Estimated by a model fitted to DFT

surrogate r2SCAN+rVV10 run on Mo(110) with a Hf₅Te₄(100) overlayer finished: W_sep = 2.01 J m-2
surrogate r2SCAN+rVV10 run on Rb₂TeCl₆(100) with an Au(100) overlayer (remark: this method failed a lab check: work of separation) finished: W_sep = 0.27 J m-2